Machine-learning estimates

With ML-DFT-r2SCAN, we obtain for SrZr4Te8 (C2/m, no. 12) a Drude plasma energy ħΩ_p of 2.50 eV. Calculations on Pb3Pt on amorphous Al2O3 with ML-DFT-r2SCAN (remark: a learned potential made the glass) yield an unrelaxed work of adhesion of 0.25 J m⁻². With ML-r2SCAN+rVV10, we obtain for CsAgI2 (Pcca) a predicted VBM–CBM gap of 2.96 eV. Calculations on a TiSi2(010) (Cmcm) contact to Sr2TiO4(001) with ML-r2SCAN+rVV10 with HSE06 band edges (remark: this method failed a lab check) yield an n-type Schottky barrier of 0.02 eV. Calculations on a-Al-Si-O-N (cation ratio Al:Si = 59:41, N/(N+O) = 0.27) with an ML model of a learned potential yield a density ρ of 2.80 g/cm^3. With an ML model of a dielectric-dependent hybrid+SOC, we obtain for the Sr0.5Pb0.5TiO3–Sr0.5Ca0.5ZrO3 heterointerface grown on YScO3(001) (remark: this method failed a lab check) a conduction-band edge of the second layer above that of the first layer of 1.87 eV. Calculations on the (14-50) surface of Ra2EuBiO6 (R-3) with ML-DFT-r2SCAN yield a surface energy σ of 0.98 J m⁻². Calculations on a-BiZrSiOx (Bi:Zr:Si = 42:37:21) with ML-r2SCAN with HSE06's shift (remark: a learned potential made the glass; this method failed a lab check) yield a predicted optical gap E_opt from Tauc extrapolation of 3.91 eV. Calculations on SrSnN2 (Pna21, no. 33) with ML-DFT-r2SCAN yield an optical permittivity ε_opt of 5.63. With ML-DFT-r2SCAN, we obtain for a Rh2Sb contact on β-Ga2O3(-201) an energy per unit interface area of 1.43 J m⁻². With ML-DFT-r2SCAN, we obtain for Ti3Pd5 on CdSe(10-10) an energy per unit interface area of 0.26 J m⁻². With ML-r2SCAN+rVV10, we obtain for Li2CuSb (110) (Cmcm, no. 63) an ionization potential (IP) of 3.31 eV. Calculations on MgCoS2 (I-42d, no. 122) with ML-r2SCAN+rVV10 yield an effective mass of holes of 2.73 m_e. Calculations on Ni2Ge3O8 (Cmce, no. 64) with ML-r2SCAN+U and HSE06 yield a low-frequency dielectric constant of 9.4. Calculations on a-In–Ge–Te–Se (8 at.% In, 25 at.% Ge, 27 at.% Te and 40 at.% Se) with ML-r2SCAN+rVV10 (remark: a learned potential made the glass) yield a Young's modulus E of 21.4 GPa. With ML-DFT-r2SCAN, we obtain for MoPt8 (001) (I4/mmm, no. 139) a workfunction of 5.35 eV. Calculations on NdAu2Ge (103) (Pnma, no. 62) with ML-DFT-r2SCAN yield a surface energy σ of 0.92 J m⁻². Calculations on the a-SiO2/a-HfO2 interface with W–Li oxide interlayer (cation ratio 50:50) with ML-DFT-r2SCAN (remark: a learned potential made the glass; this method failed a lab check; the HfO2 is largely crystalline) yield a ΔVth of -0.658 V. Calculations on CeZrV2O6 (P2/m, no. 10) with ML-r2SCAN+U yield a G of 74 GPa. Calculations on Ti7CuSb2Au2C4 (C2/m, no. 12) with ML-DFT-r2SCAN yield an E_form of -0.70 eV atom⁻¹. Calculations on Al4Ge3O12 (P2/m, no. 10) with ML-r2SCAN+rVV10, without spin-orbit coupling, averaged at 300 K, over all directions yield a direction-averaged hole mass of 3.9 m_e. Calculations on PaSn2O2N3 (Cmcm, no. 63) with ML-DFT-HSE06 yield an E_form of -1.18 eV atom⁻¹. With ML-DFT-r2SCAN, we obtain for CsReO4 (114) (I41/a, no. 88) an ionization potential (IP) of 7.65 eV. Calculations on the (013) surface of MgZr2Ta (Pmmm) with ML-DFT-r2SCAN yield a workfunction of 3.88 eV.